# Predictions of a model fitted to DFT for real and hypothetical materials

When the (001) monoclinic Ta$_8$Nb$_{12}$As$_6$N$_9$ surface (Cm) is calculated with ML-r2SCAN, the surface energy is 1.22 J/m².
We ran ML-r2SCAN+rVV10 on the (11$\bar{1}$) monoclinic AgSeBr$_4$ surface (C2/c) and found that its surface energy is 0.18 J/m².
When the (210) orthorhombic PrZn$_3$ surface (Pnma) is calculated with ML-RPBE, the surface energy is 0.83 J/m².
When the (201) monoclinic ZrSi$_2$O$_6$ surface (C2/c) is calculated with ML-r2SCAN, the surface energy is 1.22 J/m².
When the (010) monoclinic PoS surface (P2) is calculated with ML-r2SCAN+rVV10, the surface energy is 0.26 J/m².
We ran ML-r2SCAN on the (100) orthorhombic La$_{10}$ZnSi$_5$ surface (Fmm2) and found that its surface energy is 0.87 J/m².
We ran ML-r2SCAN on the (102) tetragonal FeCoBe$_2$ surface (P4/mmm) and found that its surface energy is 2.65 J/m².
We ran ML-r2SCAN on the (203) tetragonal TiNbAl$_6$ surface (P4/mmm) and found that its surface energy is 1.88 J/m².